A machine-learned model estimated all of the following values to approximate the stated functional; they are not calculations or measurements. Some random noise has been added.

The value we adopt for the ML-estimated HSE06 pairwise binding energy of a defect pair in MgO (Fm-3m) with Sn occupying one Mg site next to one Mn atom in place of a host Mg atom (remark: all defects neutral) is 1.4 eV.
Note that the ML-estimated HSE06 complex binding energy (sum of the two neutral formation energies minus that of the neutral pair) for one Na atom in an interstitial position as a nearest neighbour of substitutional F on the C site in SiC (P63mc) is about 2.8 eV.
For interstitial Nb with one S atom in an interstitial position as its nearest neighbour in quartz-type GeO2, we find the ML-estimated HSE06 defect-pair binding energy (all species neutral, positive for attraction) to be 4.1 eV.
In this work, the defect-defect binding energy for a defect pair in monolayer MoS2 with substitutional Se on the S site next to Mg on the Mo sublattice (remark: all defects neutral) at the ML-estimated HSE06 level is 0.4 eV.
ML-estimated HSE06 puts the binding energy for bulk 2H-MoS2 containing a single Au atom replacing Mo and a single P atom replacing S as nearest neighbours (remark: all defects neutral) at 0.7 eV.
With ML-estimated HSE06, the pair binding energy for the first-neighbour pair formed by Pd on the Ga sublattice and P occupying one Sb site in zinc-blende GaSb (remark: all defects neutral) is about 0.7 eV.
We report the ML-estimated HSE06 association energy (energy released on pairing, with all species neutral) for a pair of adjacent defects in SnO (P4/nmm) comprising Au at an interstitial site and a single H interstitial as 0.5 eV.
The neutral-pair binding energy obtained with ML-estimated HSE06 for Cu on the Sn sublattice and the Fe-on-Sn substitution on neighbouring sites in SnO (P4/nmm) is 0.2 eV.
For an extra Cl atom between lattice sites with a single Mo atom replacing Zr as its nearest neighbour in ZrO2 (P21/c), ML-estimated HSE06 gives the pair binding strength (energy by which the neutral pair lies below its separate neutral constituents) as 1.4 eV.
Result for the 1NN complex of the V_Si defect with one Sn atom in place of a host Si atom in SiC (F-43m) (remark: all defects neutral), ML-estimated HSE06 level, pairwise binding energy: about 0.27 eV.
Applied to a defect pair in litharge-type SnO with an extra Ru atom between lattice sites next to one Sc atom in an interstitial position, ML-estimated HSE06 gives the binding energy (separated minus paired, all defects neutral) as about 1.1 eV.
Note on one S atom in an interstitial position adjacent to a single P atom replacing O in Al2O3 (C2/m) (remark: all defects neutral): pairwise binding energy with ML-estimated HSE06 is 1.6 eV.
Based on ML-estimated HSE06, the binding energy (neutral pair relative to its separate neutral parts, positive if bound) for the nearest-neighbour pair of substitutional Ti on the Zn site and the Si-on-Zn substitution in ZnTe is estimated at 0.73 eV.
Entry for InP with a single W interstitial sitting right next to an extra Ni atom between lattice sites: ML-estimated HSE06 binding energy (separated minus paired, all defects neutral) = 1.0 eV.
Estimated binding energy (separated minus paired, all defects neutral) for a defect pair in La2O3 (P-3m1) with an extra B atom between lattice sites next to the F interstitial (ML-estimated HSE06): about 4.63 eV.
Based on ML-estimated HSE06, the neutral binding energy (referenced to the two isolated neutral defects, positive if pairing is favoured) for a single Mn interstitial adjacent to the Ta_i defect in zinc-blende GaAs is estimated at about 1.52 eV.
Estimated defect-pair binding energy (all species neutral, positive for attraction) for the 1NN complex of Ga at a site normally held by Sn with the Au_i defect in SnO2 (ML-estimated HSE06): 2.2 eV.
The predicted pair binding strength (energy by which the neutral pair lies below its separate neutral constituents) for the 1NN complex of an extra Hf atom between lattice sites with an interstitial Cu atom in 3C-SiC, using ML-estimated HSE06, is about 1.27 eV.
